A fitted model's guesses for known or invented materials:

According to ML-r2SCAN+rVV10, Tl (0001) on a MoN-terminated MoN (112̄0) (δ-MoN type) substrate (remark: this method failed a lab check) has a W_adh (upper limit 2 × metal surface energy) of 0.95 J m⁻².
At the ML-r2SCAN+rVV10 level, Be(0001) on ReB2(11−20) (rhenium diboride structure) (remark: this method failed a lab check) shows a W_adh (upper limit 2 × metal surface energy) of 3.94 J m⁻².
According to ML-r2SCAN+rVV10, TiN (001) on a Pb-terminated PbTiO₃ (100) (tetragonal perovskite type) substrate (remark: this method failed a lab check) has a W_adh (upper limit 2 × metal surface energy) of 0.84 J m⁻².
According to ML-r2SCAN+rVV10, Ir (001) on a ZnF₂ (100) (rutile type) substrate (remark: this method failed a lab check) has a W_adh (upper limit 2 × metal surface energy) of 0.87 J m⁻².
According to ML-r2SCAN+rVV10, Zn (0001) on a TiAl-terminated Ti₃AlN (001) (antiperovskite type) substrate (remark: this method failed a lab check) has a W_adh (upper limit 2 × metal surface energy) of 1.11 J m⁻².
According to ML-r2SCAN+rVV10, Ga (010) on a MgF₂ (101) (rutile type) substrate (remark: this method failed a lab check) has a W_adh (upper limit 2 × metal surface energy) of 0.383 J m⁻².
At the ML-r2SCAN+rVV10 level, Ir (111) on a B₂O₃ (011̄1) (trigonal boria type) substrate (remark: this method failed a lab check) shows a W_adh (upper limit 2 × metal surface energy) of 0.446 J m⁻².
At the ML-r2SCAN+rVV10 level, AgMg(110) on SiO2(0001) (quartz structure) (remark: this method failed a lab check) shows a W_adh (upper limit 2 × metal surface energy) of 0.245 J m⁻².
At the ML-r2SCAN+rVV10 level, Os(0001) on SiC(11−20) (4H structure) (remark: this method failed a lab check) shows a W_adh (upper limit 2 × metal surface energy) of 3.54 J m⁻².
According to ML-r2SCAN+rVV10, Fe(110) on PdCoO2(01−12) (delafossite structure) (remark: this method failed a lab check) has a W_adh (upper limit 2 × metal surface energy) of 3.13 J m⁻².
According to ML-r2SCAN+rVV10, Pt₃Sn (111) on a TiO₂ (001) (brookite structure) substrate (remark: this method failed a lab check) has a W_adh (upper limit 2 × metal surface energy) of 0.92 J m⁻².
According to ML-r2SCAN+rVV10, Ni (111) on a Ta₂C (011̄1) (anti-CdI2 type) substrate (remark: this method failed a lab check) has a W_adh (upper limit 2 × metal surface energy) of 4.35 J m⁻².